Estimates, from a fitted model

# ML-estimated E_g [electronvolts]; ML-estimated room-temperature thermal conductivity [W m⁻¹ K⁻¹]; ML-estimated formation enthalpy [eV/atom]; ML-estimated high-frequency dielectric constant
EuNd2S3.85O0.15 is 1.73 1.29 -2.47 6.8
ZnHo2Se4 is 1.86 1.99 -1.74 6.1
MnH6TeO6 is 3.55 1.09 -1.21 3.10
Ba4Lu2Zn2Se6S3 is 2.55 0.89 -1.97 5.7
orthorhombic Br2CuN4O4 [Pnma] is 2.37 2.12 -0.03 3.38
Cd0.06Pb0.94S is 0.63 1.25 -0.50 16.6
LaO0.3S0.7SbSe2 is 0.86 0.95 -1.45 14.7
NaBSe0.4S1.6 is 3.10 1.66 -0.84 3.94